Machine-learning estimates, not calculations

When a cubic ZrRu(110)/orthorhombic ScGe(001) junction is calculated with ML-estimated r²SCAN+rVV10, the interface separation energy is 2.79 J/m^2.

We ran ML-estimated r²SCAN+rVV10 on a cubic ScPd3(111)/rhombohedral CaCO3(10-14) junction (remark: this method failed a lab check: work of separation) and found that its interface separation energy is 0.99 J/m^2.